Output of a DFT surrogate for known or invented materials (not first-principles results):

When orthorhombic CsYZnS3 (space group Cmcm) is calculated with ML-r2SCAN meta-GGA, the shear modulus is 19.3 GPa.
We ran ML-r2SCAN meta-GGA on orthorhombic Ca4MnN4 (space group Pnma) and found that its shear modulus is 41.3 GPa.
We ran ML-r2SCAN meta-GGA on tetragonal Cu2ZnInO4 (space group I-42m) and found that its shear modulus is 28.8 GPa.
We ran ML-r2SCAN+rVV10 on monoclinic LaWBO6 (space group C2) and found that its shear modulus is 43.5 GPa.